Machine-learning estimates, not calculations

Ge2Sb2Te5(0001) (P-3m1)/Si3N4(10-10) (P6_3/m) interface
functional: ML-estimated r2SCAN+rVV10
ideal work of separation (W_sep): 0.8 J m-2

Pmmn Ag3Sn(001) on Pnma TiB(101)
functional: ML-estimated r2SCAN+rVV10
ideal work of separation (W_sep): 3.1 J m-2

SiTe2(01-11) (P-3m1)/Mo(110) (Im-3m) interface
functional: ML-estimated r2SCAN+rVV10
ideal work of separation (W_sep): 3.3 J m-2

V6Si5(110) (Ibam)/Zr2InN(0001) (P6_3/mmc) interface
functional: ML-estimated r2SCAN+rVV10
ideal work of separation (W_sep): 4.1 J m-2

P-6m2 TaN(10-11) on Pnma CaH2(011)
functional: ML-estimated r2SCAN+rVV10
remark: this method failed a lab check: work of separation
ideal work of separation (W_sep): 2.4 J m-2

Ag2F(01-11) (P-3m1)/ScAuSn(110) (F-43m) interface
functional: ML-estimated r2SCAN+rVV10
remark: this method failed a lab check: work of separation
ideal work of separation (W_sep): 2.6 J m-2

NbB(111) (Cmcm)/In(101) (I4/mmm) interface
functional: ML-estimated r2SCAN+rVV10
ideal work of separation (W_sep): 2.4 J m-2

Zn(0001)/polar orthorhombic hafnia-type ZrO2(100) interface
functional: ML-estimated r2SCAN+rVV10
remark: this method failed a lab check: a work of adhesion's change between two substrates
separation work: 0.6 J m-2

P63/mmc Ru2B3(10-12) on Pm-3m LuPd(110)
functional: ML-estimated r2SCAN+rVV10
ideal work of separation (W_sep): 3.7 J m-2

Mo3Si(111) (Pm-3n)/BN(0001) (P6_3/mmc) interface
functional: ML-estimated r2SCAN+rVV10
remark: this method failed a lab check: work of separation
ideal work of separation (W_sep): 0.9 J m-2

PdCu3(100) (Pm-3m)/BiGaO3(001) (Pcca) interface
functional: ML-estimated r2SCAN+rVV10
remark: this method failed a lab check: work of separation
ideal work of separation (W_sep): 1.2 J m-2

CaS(100) (Fm-3m)/CaNb2O4(100) (Pbcm) interface
functional: ML-estimated r2SCAN+rVV10
ideal work of separation (W_sep): 0.8 J m-2

HfS3(001) (P2_1/m)/Na3OCl(110) (Pm-3m) interface
functional: ML-estimated r2SCAN+rVV10
ideal work of separation (W_sep): 0.4 J m-2

Nb3Te4(10-10) (P6_3/m)/HgCdTe2(100) (P-4m2) [zincblende (110)] interface
functional: ML-estimated r2SCAN+rVV10
remark: this method failed a lab check: work of separation
ideal work of separation (W_sep): 0.8 J m-2

BaPd(010) (Cmcm)/PtSe2(0001) (P-3m1) interface
functional: ML-estimated r2SCAN+rVV10
ideal work of separation (W_sep): 1 J m-2

F-43m CdSe(111)A on Pnma GeS(100)
functional: ML-estimated r2SCAN+rVV10
ideal work of separation (W_sep): 0.4 J m-2

LaMg(100) (Pm-3m)/Al5C3N(0001) (P6_3/mmc) interface
functional: ML-estimated r2SCAN+rVV10
remark: this method failed a lab check: work of separation
ideal work of separation (W_sep): 1.3 J m-2

TiRe(100) (Pm-3m)/LaGa2(10-11) (P6/mmm) interface
functional: ML-estimated r2SCAN+rVV10
ideal work of separation (W_sep): 3.5 J m-2

Co2B(110) (I4/mcm)/Sn(101) (I4_1/amd) interface
functional: ML-estimated r2SCAN+rVV10
ideal work of separation (W_sep): 3.3 J m-2

Co2MnSi(111) (Fm-3m)/NaInSe2(10-11) (R-3m) interface
functional: ML-estimated r2SCAN+rVV10
remark: this method failed a lab check: work of separation
ideal work of separation (W_sep): 1.7 J m-2

Pbam Ca2SnO4(010) on P42/mnm ZnSb2O6(101)
functional: ML-estimated r2SCAN+rVV10
ideal work of separation (W_sep): 1.3 J m-2

Nb3Pt(100) (Pm-3n)/Sr3GeO(010) (Pnma) interface
functional: ML-estimated r2SCAN+rVV10
remark: this method failed a lab check: work of separation
ideal work of separation (W_sep): 2 J m-2

PrMg(110) (Pm-3m)/TlInS2(0001) (P6_3/mmc) interface
functional: ML-estimated r2SCAN+rVV10
remark: this method failed a lab check: work of separation
ideal work of separation (W_sep): 0.8 J m-2

ZrW2(110) (Fd-3m)/ScRh3(100) (Pm-3m) interface
functional: ML-estimated r2SCAN+rVV10
ideal work of separation (W_sep): 6 J m-2

MgCu2(100) (Fd-3m)/RuSi(110) (P2_13) interface
functional: ML-estimated r2SCAN+rVV10
remark: this method failed a lab check: work of separation
ideal work of separation (W_sep): 3 J m-2

P-3m1 CaZn2As2(10-11) on Pnma CuSbS2(001)
functional: ML-estimated r2SCAN+rVV10
ideal work of separation (W_sep): 0.6 J m-2

MgB2(10-11) (P6/mmm)/W(110) (Im-3m) interface
functional: ML-estimated r2SCAN+rVV10
ideal work of separation (W_sep): 4.4 J m-2

Ir2Si(001) (Pnma)/CaHI(001) (P4/nmm) interface
functional: ML-estimated r2SCAN+rVV10
remark: this method failed a lab check: work of separation
ideal work of separation (W_sep): 0.5 J m-2

LaZn(110) (Pm-3m)/Cu2WS4(001) (I-42m) interface
functional: ML-estimated r2SCAN+rVV10
remark: this method failed a lab check: work of separation
ideal work of separation (W_sep): 1.2 J m-2

KTaO3(100) (Pm-3m)/BaTe(100) (Fm-3m) interface
functional: ML-estimated r2SCAN+rVV10
ideal work of separation (W_sep): 0.3 J m-2

LaInO3(110) (Pnma)/Mg2GeO4(111) (Fd-3m) interface
functional: ML-estimated r2SCAN+rVV10
ideal work of separation (W_sep): 2.8 J m-2

ZrGeTe4(010) (Cmc2_1)/CeO2(110) (Fm-3m) interface
functional: ML-estimated r2SCAN+rVV10
ideal work of separation (W_sep): 0.3 J m-2